| formula | symmetry | case | theory | remark | result |
|---|---|---|---|---|---|
| a-Ba0.81Ta0.12Si0.07Ox | - | - | ML-r2SCAN with HSE06's shift | a learned potential made the glass; this method failed a lab check | predicted Tauc gap 4.22 eV |
| W4Ni2Si3 | C2/m | - | ML-r2SCAN meta-GGA | - | plasma frequency 2.67 eV |
| Sr2SiS4(001) | No. 11 | from the bulk band edges | ML-HSE06 hybrid DFT | - | ionization potential 4.84 eV |
| YTiFe11C | No. 8 | - | ML-r2SCAN meta-GGA | without LO-TO splitting | highest zone-center phonon 617 cm-1 |